Estimates from a network trained on simulations for known or invented materials

Crystal & Symmetry & System & Theory & Remark & Result \\
\hline
BaB$_{6}$N$_{8}$ & Imm2 & nitrogen vacancy (V$_{\mathrm{N}}$) & ML-r2SCAN with HSE06 band edges & further charges may be stable & donor ionization energy (+1/0) 1.31 eV \\
La$_{8}$InPtRh$_{3}$ & P4/nmm & - & ML-DFT (r2SCAN) & - & elastic stiffness constant C$_{13}$ 36 GPa \\
NaCeSe$_{2}$ & R$\bar{3}$m & neutral selenium vacancy (V$_{\mathrm{Se}}$) & ML-r2SCANh & - & vacancy-induced Δμ$_{tot}$ 0.302 μB \\
Ag$_{2}$HgSnS$_{4}$ & Pmn2$_{1}$ & - & ML-r2SCAN+rVV10 & - & elastic stiffness constant C$_{13}$ 45 GPa \\
Gd$_{4}$Th$_{3}$O$_{12}$ & P$\bar{1}$ & at 300 K & ML-DFT (r2SCAN) & - & phonon thermal conductivity κ$_{ph}$ in grains of size 100 nm 3.44 W/mK \\
Ac$_{2}$SnCl$_{2}$ & P$\bar{3}$m1 & - & ML-r2SCAN+rVV10 & - & elastic stiffness constant C$_{12}$ 27 GPa \\
TeSb$_{4}$ & Pcc2 & - & ML-DFT (r2SCAN) & - & reflectivity at 550 nm 73.2 % \\
Sc4Pt3Cu & Pm & - & ML-DFT (r2SCAN) & - & crystal binding energy relative to isolated atoms 5.74 eV/atom \\
MnCa$_{3}$O$_{6}$ & P2$_{1}$ & - & ML-PBEsol+U & - & intensity of the strongest IR band 1136 km/mol \\
amorphous Hf89Zr6Al5 oxide & - & - & ML-r2SCAN+rVV10 & a learned potential made the glass & cation coordination number (mean) 6.37 \\
Ni$_{21}$AuB$_{20}$ & Pm$\bar{3}$m & - & ML-DFT (r2SCAN) & - & phonon zero-point energy E$_{ZP}$ 70.0 meV atom⁻¹ \\
SrLa4Pt4 & I4/m & - & ML-DFT (r2SCAN) & - & best-axis ρλ 20.3 ×10⁻¹⁶ Ω m² \\
Te$_{5}$Fe & Cmmm & - & ML-DFT (r2SCAN) & - & figure of merit ρ$_{0λ}$ 28.6 ×10⁻¹⁶ Ω m² \\
Zn$_{3}$SiO$_{2}$Cl$_{6}$ & P$\bar{3}$m1 & - & ML-r2SCAN+rVV10 & - & spacing of the two lowest CBs 1.10 eV \\
Ga4GeTe6S2 & Pa-3 & - & ML-r2SCAN+rVV10 shifted to the HSE06 gap & - & direct optical absorption coefficient α at λ = 589 nm 7.6 per μm \\